Estimates for ideal, clean interfaces

Calculations on Fm-3m Pd(110) on I4/m CsAgO(110) with ML-r²SCAN+rVV10 (remark: this method failed a lab check: work of separation) yield a work of separation of 1.1 J/m^2.

Calculations on P-42_1c Pd4S (110)/I-42m Zr3GeO8 (101) with ML-r²SCAN+rVV10 (remark: this method failed a lab check: work of separation) yield a work of separation of 1.6 J/m^2.

With ML-r²SCAN+rVV10, we obtain for Pm-3m AuZn (100)/Fd-3m Y2Ti2O7 (100) (remark: this method failed a lab check: work of separation) a work of separation of 1.2 J/m^2.

Calculations on Hf (0001) bonded to Li-terminated LiAlO2 (101) (γ-LiAlO2 type) with ML-r²SCAN+rVV10 (remark: this method failed a lab check: a work of adhesion's change between two substrates) yield a work of separation of 1.5 J/m^2.

Calculations on R-3m Bi (0001)/Pbcn V2C (010) with ML-r²SCAN+rVV10 yield a work of separation of 1.9 J/m^2.

Calculations on Fd-3m LuIr2 (111)/P6_3mc BeO (0001)A with ML-r²SCAN+rVV10 (remark: this method failed a lab check: work of separation) yield a work of separation of 3.1 J/m^2.

With ML-r²SCAN+rVV10, we obtain for Cmce Ga(100) on Fm-3m Au(111) a work of separation of 1.8 J/m^2.

Calculations on Cmcm DyCl3 (001)/Pnma YScO3 (001) with ML-r²SCAN+rVV10 yield a work of separation of 0.9 J/m^2.

With ML-r²SCAN+rVV10, we obtain for Pm-3m YbHg (110)/Fm-3m PbSe (110) (remark: this method failed a lab check: work of separation) a work of separation of 1.4 J/m^2.

With ML-r²SCAN+rVV10, we obtain for P4/mmm TiAl (101)/Pnna BiNbO4 (100) (remark: this method failed a lab check: work of separation) a work of separation of 2.6 J/m^2.

With ML-r²SCAN+rVV10, we obtain for Fm-3m BaS (100)/Pa-3 ZnSe2 (100) a work of separation of 0.5 J/m^2.

With ML-r²SCAN+rVV10, we obtain for Fd-3m Pd13Te3 (111)/P6/mmm HfB2 (10-11) a work of separation of 3.8 J/m^2.

Calculations on I4/mcm Ir3Si(101) on I4/mcm CoSn2(100) with ML-r²SCAN+rVV10 yield a work of separation of 2.7 J/m^2.

With ML-r²SCAN+rVV10, we obtain for Cmcm ZrTe5 (010)/R-3m SmSI (0001) (remark: this method failed a lab check: work of separation) a work of separation of 0.2 J/m^2.

Calculations on P-3m1 ZrTe2 (0001)/P6_3/mmc K3Bi (0001) with ML-r²SCAN+rVV10 (remark: this method failed a lab check: work of separation) yield a work of separation of 0.5 J/m^2.

With ML-r²SCAN+rVV10, we obtain for I4_1/amd Sn (110)/F-43m NbRuSb (110) (remark: this method failed a lab check: work of separation) a work of separation of 2.2 J/m^2.

With ML-r²SCAN+rVV10, we obtain for Pm-3m YPd3(100) on Fm-3m Co2MnSi(110) a work of separation of 3.6 J/m^2.

Calculations on P4/mmm CuAu (101)/C2/c BiO2 (11-1) with ML-r²SCAN+rVV10 (remark: this method failed a lab check: work of separation) yield a work of separation of 1.2 J/m^2.

With ML-r²SCAN+rVV10, we obtain for I-42d CuInTe2(110) on R-3m KHoS2(10-14) a work of separation of 0.5 J/m^2.

Calculations on Cmmm Nb5B6 (010)/I4/mmm ZrAl3 (101) with ML-r²SCAN+rVV10 yield a work of separation of 4.2 J/m^2.

With ML-r²SCAN+rVV10, we obtain for R-3 Mo3Te4 (10-11)/Pm-3m AuZn (100) a work of separation of 1.4 J/m^2.

Calculations on Pnma CaZrO3 (010)/Pm-3m CsPbBr3 (110) with ML-r²SCAN+rVV10 yield a work of separation of 0.6 J/m^2.

With ML-r²SCAN+rVV10, we obtain for R-3c Ga2O3 (01-12)/Pbcn BiVO4 (010) a work of separation of 1.7 J/m^2.

Calculations on Im-3m Fe (110)/P2/c LuTaO4 (010) with ML-r²SCAN+rVV10 (remark: this method failed a lab check: work of separation) yield a work of separation of 1.1 J/m^2.